Neural-network predictions for real and hypothetical materials (not simulated directly).

ML-r²SCAN run on Na4Tl3ScO8 (space group R-3m) finished: electron effective mass m* = 0.33 m_0
ML-r²SCAN run on Ba2MgZnO4 (space group Pm) finished: direction-averaged coefficient of linear thermal expansion (CLTE) at 300 K = 11.6 ×10⁻⁶ K⁻¹
ML-r2SCAN with HSE06's shift run on amorphous Li34Ag14S52 (remark: a learned potential made the glass; this method failed a lab check) finished: predicted optical band gap (Tauc) = 2.05 eV
ML-r²SCAN run on Pd6Au2Al (space group C2/m), Pd and Au on each other's sites, charge: 0 finished: formation energy of a close antisite pair = 0.21 eV
ML-r²SCAN run on Ba2Sm(SeO4)2·4H2O (space group P21/c) finished: E_f = -1.69 eV atom⁻¹
ML-r2SCAN+rVV10 run on a-Si-In-Ta-O (cation ratio Si:In:Ta = 70:21:9) (remark: a learned potential made the glass) finished: per-atom formation energy = -2.72 eV atom⁻¹
ML-r2SCAN+rVV10 with HSE06 band edges run on monolayer WS2 on Hf(0001) (remark: this method failed a lab check) finished: n-type Schottky barrier = 0.83 eV
ML-r2SCAN+rVV10 with HSE06 band edges run on tetragonal LaCuOS (001)/rhombohedral MoS2 (0001) interface finished: valence band offset of LaCuOS with respect to MoS2 = 0.56 eV
ML-HSE run on C2N2Se (space group Cmce), nitrogen self-interstitial (remark: further charges may be stable) finished: ε(0/−1) − E_v = 2.26 eV
ML-r²SCAN run on YIn3/AlGaSb2 (001) Schottky junction finished: interface energy = 0.21 J m-2
ML-r²SCAN run on VMn2Rh5 (space group I4/mmm) finished: plasma energy ħω_p = 4.17 eV
ML-r2SCAN+rVV10 with HSE06 band edges run on Re(0001) on YAlO3(100) (orthorhombic perovskite structure) finished: n-type Schottky barrier = 3.21 eV